Machine-learning estimates for known or invented materials (not simulated directly):

cubic Rb3VSe4 (space group I-43m, cubic) by ML-r2SCAN and r2SCAN+rVV10 => electronic permittivity 4.33
monoclinic InGa2As3 (space group Cc, monoclinic), germanium replacing gallium (Ge_Ga) by ML-r2SCAN+rVV10 with HSE06 band edges (remark: further charges may be stable) => transition level above valence band (+1/0) 0.97 eV
orthorhombic ordered Hg0.5Zn0.5Te (space group Ibam, orthorhombic) by ML-r2SCAN+rVV10 (remark: without LO-TO splitting) => highest zone-center phonon 190 cm⁻¹
In0.25Al0.375Ga0.375As/In0.875Ga0.125As0.5P0.5 heterostructure, (001) orientation, at the in-plane lattice constant of AlSb by ML-HSE06 with spin–orbit coupling (remark: this method failed a lab check) => electron barrier from the first layer into the second -0.25 eV
amorphous Si82Mg13Ba5 oxynitride with 52% N by ML-DFT (r2SCAN) (remark: a learned potential made the glass) => static dielectric constant 7.8
Ca3ScRhO6 (space group R-3c) by ML-DFT (r2SCAN) => bulk modulus 133 GPa
rhombohedral Cd3Sc2Se6 (space group R3, rhombohedral) by ML-r2SCAN+rVV10 => bulk modulus 50.6 GPa
hexagonal GaN(10-10) on top of Rb2S(111) by ML-r2SCAN+rVV10 (remark: this method failed a lab check) => work of separation 0.64 J/m²
K2Pd3Te4 (space group Fmmm) by ML-r2SCAN+rVV10 => bulk modulus 23.2 GPa
ScPtSb(100) on top of Li2S(111) by ML-r2SCAN+rVV10 (remark: this method failed a lab check) => work of separation 0.67 J/m²
orthorhombic SrCdS2 (space group Pnma, orthorhombic) by ML-DFT (r2SCAN) => electronic permittivity by r2SCAN 5.38
orthorhombic Ga2Ru5Te12 (space group Pmn21, orthorhombic) by ML-r2SCAN+rVV10 => estimated band gap 0.39 eV
monoclinic Ba7Ge16Rh (space group P21/c, monoclinic) by ML-r2SCAN+rVV10 => mean lattice thermal conductivity with one isotope of each element at 300 K by the Boltzmann equation in r2SCAN 0.71 W/(m K)
a-SiO2/a-HfO2 (oxide layer: 75% Ge + 25% W) by ML-DFT (r2SCAN) (remark: a learned potential made the glass; this method failed a lab check; the HfO2 is largely crystalline) => threshold shift -0.161 V
monoclinic Hf2VS4 (space group C2/m, monoclinic) by ML-DFT (r2SCAN) => phonon-limited resistivity at 300 K 93 μΩ cm
monoclinic AgGe2As3(010) surface (space group Cc, monoclinic) by ML-r2SCAN+rVV10 => surface energy 0.68 J/m²
Pm-3m SrTiO3(100) on P63mc CdS(11-20) by ML-r2SCAN+rVV10 with HSE06 band edges => valence offset (film less substrate) -1.13 eV
Li3SnTe4 (space group I-42m), neutral Sn vacancy, Sn-rich by ML-DFT (r2SCAN) => formation energy 2.26 eV
amorphous silicon strontium calcium oxynitride (Sr/(Si+Sr+Ca) = 0.18, Ca/(Si+Sr+Ca) = 0.13, N/(N+O) = 0.41) by ML-r2SCAN+rVV10 (remark: a learned potential made the glass) => density 3.15 g/cm³
tetragonal MgY2Rh4Ge3 (space group P-4m2, tetragonal) by ML-DFT (r2SCAN) => formation energy -0.85 eV per atom
Ir(001) on WO3(010) (monoclinic tungsten trioxide structure) by ML-r2SCAN+rVV10 (remark: this method failed a lab check) => work of separation 0.82 J/m²
hexagonal Mg3Zn9PdPt3 (space group P63/mmc, hexagonal) by ML-DFT (r2SCAN) => formation energy -0.47 eV per atom
cubic Mg7FeO8 (space group Fm-3m, cubic) by ML-r2SCAN+U and HSE06 => electronic permittivity 3.17
tetragonal germanium(IV) sulfide (space group I41/acd, tetragonal), fluorine replacing sulfur (F_S) by ML-DD-RSH-CAM (remark: further charges may be stable) => transition level above valence band (+1/0) 2.23 eV